{"compound": "ZrSiSe–monolayer MoSe2 interface", "method": "ML-r2SCAN+rVV10", "work of separation without relaxation [J/m^2]": 0.29}
{"compound": "Nb (110)–monolayer GaTe interface", "method": "ML-r2SCAN+rVV10", "work of separation without relaxation [J/m^2]": 1.38}
{"compound": "In (101)–monolayer SnO interface", "method": "ML-r2SCAN+rVV10", "work of separation without relaxation [J/m^2]": 0.37}
{"compound": "TiTe2–monolayer ZrS2 interface", "method": "ML-r2SCAN+rVV10", "work of separation without relaxation [J/m^2]": 0.26}